Crystal; Symmetry; Case; Method; Remark; Result
Ce4 Ge1 Sb2 Se1; I-42m; interchange of one Sb atom and one Se atom, charge: 0; ML-r2SCAN+rVV10; -; energy to exchange two nearby atoms 0.02 eV
Ba1 Pd5(0001) slab; P6/mmm; -; ML-RPBE; -; adsorption energy of COOH by RPBE -1.14 eV
LiF(100) [Fm-3m] deposited on LiB3O5(210) [Pna21], lattice match 2; -; -; ML-r2SCAN+rVV10; this method failed a lab check; work of separation 0.43 J/m²
Bi(0001)/monolayer arsenene junction; -; -; ML-r2SCAN+rVV10 with HSE06 band edges; this method failed a lab check; electron barrier 0.52 eV